ML estimates (not first-principles results).

We ran ML-r2SCAN with HSE06 band edges on O-site S in Li$_2$O$_2$ in C2/m (remark: further charges may be stable) and found that its (0/+) donor level above the valence band is 1.18 eV.